Estimates, from a fitted model

Columns: ML-estimated formation enthalpy [eV/at.]; ML-estimated incompressibility [gigapascals]; ML-estimated melting temperature T_m [K]
InCu9Mo6RhO30 -1.5 67 1257
InSBr -0.9 21 944
Si5RuRh2 -0.59 190 1621
Al2GeSe5 -0.8 33 1197
Bi3Tm4 -0.9 65 2009
HoMnSb5 -0.40 52 1155
Ni(BH4)2 -0.02 19 416
Yb4Y2Zn2O11 -3.4 150 2252